Machine-learning estimates for possibly hypothetical materials (not calculations).

We ran ML-r2SCAN+rVV10 on Rb$_2$AgCdCl$_5$ (space group Cmc2$_1$) and found that its estimated band gap is 2.8 eV. When Li incorporated on the Cs sublattice in Cs$_4$Hf$_3$Se$_{14}$ (space group C2/c) is calculated with ML-r2SCAN with HSE06 band edges (remark: further charges may be stable), the acceptor ionization energy (0/-1) is 1.2 eV. When Pd(111) bonded to TiAl-terminated antiperovskite-structured Ti$_3$AlC(001) is calculated with ML-r2SCAN+rVV10 (remark: this method failed a lab check), the work of separation is 4.6 J/m^2. We ran ML-r2SCAN+D3 on GaSiS glass (atomic ratio Ga:Si:S = 12:6:82) (remark: a learned potential made the glass) and found that its estimated band gap excluding tail states is 1.9 eV. When Sc–Si–O glass (19 at.% Sc, 17.5 at.% Si and 63.5 at.% O) is calculated with ML-r2SCAN+rVV10 (remark: a learned potential made the glass), the Young modulus is 95 GPa. We ran ML-r²SCAN on Pd$_2$V$_5$Mo$_2$N$_6$ (01-12) (space group P3m1) and found that its specific surface energy is 2.3 J/m^2. We ran ML-r²SCAN on La$_2$TlIn (space group Fm-3m) and found that its E$_{form}$ is -0.6 eV per atom. When Nb–Si–Mg–P–O glass (14.3 at.% Nb, 9.6 at.% Si, 4.5 at.% Mg, 3.5 at.% P and 68.2 at.% O) is calculated with ML-r2SCAN with HSE06's shift (remark: a learned potential made the glass; this method failed a lab check), the estimated Tauc optical gap is 4.5 eV. When a two-layer TaSe$_2$ slab is calculated with ML-r2SCAN+rVV10 (remark: this method failed a lab check), the work of separation is 0.36 J/m^2. We ran ML-r2SCAN and HSE06 on Na$_4$Ga$_2$Os$_2$OF$_{18}$ (space group I-4m2) and found that its static dielectric constant ε$_0$ is 5.9. When SrB$_2$O$_3$(OH)$_2$ (space group P2$_1$/c) is calculated with ML-r2SCAN+rVV10, the compression modulus is 86 GPa. When Hf$_3$AlN(001) (Cmcm) on BaSiO$_3$(001) (P2$_1$2$_1$2$_1$) is calculated with ML-r2SCAN+rVV10 with HSE06 band edges (remark: this method failed a lab check), the Φ$_{Bn}$ is 0.9 eV. We ran ML-r2SCAN with hybrid band edges on an a-Al$_{0.6}$La$_{0.4}$O$_{1.5}$/InGaAs$_2$ stack (remark: a learned potential made the glass; this method failed a lab check) and found that its conduction-edge offset (barrier for electrons) is 3.1 eV. We ran ML-r2SCAN+U on CaZnGe$_2$O$_6$ (001) (space group P-1) and found that its E$_{vac}$ − E$_{VBM}$ is 6.6 eV. When the (010) surface of Ba2UBSbO9 (space group P21/c) is calculated with ML-r²SCAN, the E$_{vac}$ − E$_{VBM}$ is 5.5 eV. When amorphous B61Co39 at 1.972 g/cm³ is calculated with ML-r2SCAN+rVV10 (remark: a learned potential made the glass), the formation energy per atom (E$_{form}$) is 0.1 eV per atom. When amorphous Co70Zn30 oxide is calculated with ML-r2SCAN+rVV10 (remark: a learned potential made the glass), the volumetric mass density is 5.6 g cm⁻³. We ran ML-r²SCAN on the (112) surface of Sr2MnRh3Sn4 (space group P-4m2) and found that its work function is 3.8 eV. We ran ML-r²SCAN on TaIr$_3$ deposited on InGaP$_2$(001) and found that its specific interface energy γ$_i$ is 0.9 J/m^2. When gallium orthophosphate (100) (space group P-43m) is calculated with ML-r²SCAN, the specific surface energy is 0.9 J/m^2. When yttrium sesquiselenide (001) (space group Fddd) (from the bulk band edges) is calculated with ML-HSE06, the E$_{vac}$ − E$_{VBM}$ is 5.6 eV. When Ce incorporated on the Ca sublattice in Ba$_2$CaBi$_2$ (space group Cmc2$_1$) is calculated with ML-HSE06 (remark: further charges may be stable), the (+1/0) charge transition level above the VBM is 1.2 eV. When AsSbTe glass (atomic ratio As:Sb:Te = 5:87:8) is calculated with ML-r2SCAN with HSE06's shift (remark: a learned potential made the glass; this method failed a lab check), the estimated Tauc optical gap is 0.3 eV. We ran ML-r2SCAN+U on a neutral vacant O site in CaSbO$_3$ (space group R3) (O-rich growth conditions) and found that its formation energy is 3.0 eV.